Learned estimates of DFT results for materials that may not exist (not simulated directly):

ML-r2SCAN+rVV10 with HSE06 band edges run on P42/mnm NiF2(100) on P-43m Cu3TaSe4(110) finished: valence-band offset (film minus the substrate) = -3.04 eV
ML-r²SCAN run on Cs2LiGdO3 (P213), (111) surface finished: surface energy = 0.42 J/m²
ML-HSE06+SOC run on In0.8125Ga0.1875As0.6875P0.3125/InAs0.25P0.75 on InP(110) (remark: this method failed a lab check) finished: conduction-band offset (second layer minus the first layer) = 0.16 eV
ML-r2SCAN+rVV10 run on Ra5Bi2S2 (No. 12), (010) slab finished: surface energy = 0.49 J/m²
ML-r2SCAN+rVV10 with HSE06 band edges run on cubic Si(110)/cubic SrO(100) finished: valence-band offset (film minus the substrate) = 2.53 eV
ML-revTPSS run on Tl3ScO3 (C2/m) finished: enthalpy of formation = -1.66 eV per atom
ML-r²SCAN run on LaRh/a-SiO2 gate stack (remark: a learned potential made the glass; this method failed a lab check) finished: effective work function (EWF) = 3.09 eV
ML-r²SCAN run on Lu3Si/a-ZrO2 gate stack (remark: a learned potential made the glass; this method failed a lab check) finished: effective work function (EWF) = 3.57 eV
ML-r2SCAN+rVV10 run on melt-quenched amorphous SiNOH (atomic ratio Si:N:O:H = 58:26:6:10, 2.342 g/cc) (remark: a learned potential made the glass) finished: energy of formation from the elements = -0.61 eV per atom
ML-r2SCAN+rVV10 run on melt-quenched amorphous BN (atomic ratio B:N = 76:24, 2.450 g/cc) (remark: a learned potential made the glass) finished: E-modulus = 326 GPa
an ML model of a dielectric-dependent hybrid+SOC run on junction between BaSn0.5Zr0.5O3 and LaLuO3, strained to PbSnO3 (001) (remark: this method failed a lab check) finished: conduction-band offset (second layer minus the first layer) = 0.93 eV
ML-r²SCAN run on V6InAl (No. 200) finished: Drude plasma energy ħΩ_p = 1.77 eV
ML-r²SCAN run on Na2WO3(SeO3) (No. 198) finished: ε_inf = 3.10
ML-r²SCAN run on Zr2BiN (No. 129) finished: enthalpy of formation = -1.07 eV per atom
ML-GGA-PBEsol run on PdP3 (No. 204) finished: incompressibility = 127 GPa
ML-r2SCAN with hybrid band edges run on a-Si0.6Tm0.4O1.8 on an In2AsP substrate (remark: a learned potential made the glass; this method failed a lab check; 4f levels left out) finished: conduction band offset (insulator minus the semiconductor) = 3.93 eV
ML-r²SCAN run on amorphous N52Hf26Mo17Ti5 oxide (remark: a learned potential made the glass) finished: DC dielectric constant = 10.7
ML-r²SCAN run on La6Ir5 (No. 71) finished: enthalpy of formation = -0.73 eV per atom
ML-r2SCAN+rVV10 run on Nd7SbO12 (No. 88) finished: enthalpy of formation = -3.44 eV per atom
ML-r²SCAN run on Ag3Sn on amorphous Al2O3 (remark: a learned potential made the glass; this method failed a lab check) finished: effective work function (EWF) = 4.18 eV
ML-HSE06 run on TlIn9Bi3AsSe15 (No. 9), In_i (remark: further charges may be stable) finished: (+1/0) donor level above the valence band = 1.45 eV
ML-HSE06+SOC run on junction between Al0.875In0.125P and In0.6875Ga0.3125As0.3125P0.6875, strained to In0.3125Ga0.6875As (001) (remark: this method failed a lab check) finished: conduction-band offset (second layer minus the first layer) = -0.07 eV
ML-r2SCAN and HSE06 run on EuAl2S4 (Cccm) finished: low-frequency dielectric constant = 8.2
ML-r²SCAN run on Sn4Ge4Te3S (P213) finished: low-frequency dielectric constant = 44.9